Estimates, from a fitted model

# ML-estimated total thermal conductivity [W/(m K)]; ML-estimated bulk modulus B [GPa]
OSnZn3 (space group Pm-3m): 19.4 70
RbLu(WO4)2: 2.71 108
Ba3O6RhTb: 1.30 111
Tl0.92Cs0.08Br (space group Fm-3m): 0.333 18.2
Cl5Pb2Rb: 0.472 18.6
CdO4Sm2: 2.77 127
O3ScYb (space group Pnma): 4.02 178
ClGaW: 5.2 55
K0.7Rb0.3Pr2RuO6: 1.86 104
Eu3Mg4Mn2O15Ti3: 2.55 137
Y2Te5S13: 1.17 23.9
As2BaSn: 1.67 42.5
Ba3S7Ti2: 0.498 53
Na2SrV4S12: 1.20 30.7
Ag3Na5O9TeZr: 1.21 80
CuIn0.91Ga0.09Se2 (space group I-42d): 3.95 57
PrMn2B2C0.3Si0.7: 6.5 132
Al2Bi6Eu5: 1.15 37.4
TiSe5: 1.58 25.8
Ag2.7K0.3BO3: 1.07 66
Al3As5CdGe: 5.5 73
HfSiS4: 2.72 49.8
KFe(TeO4)2: 3.21 65
RuS1.7Se0.3: 13.2 182